Estimates, from a fitted model

ML-estimated band gap [eV]
K0.95Rb0.05Te is 1.37
RbEr2F0.5As0.5S7 is 2.39
Ag2W0.94S0.06O3 is 2.05
Al0.51In0.49N is 2.90
Sr8Al2IrO14 is 1.20
AlP0.02Sb0.98 is 1.62
Sr2ZnP2 is 1.68
Cs4Na3Ga5Se11 is 2.66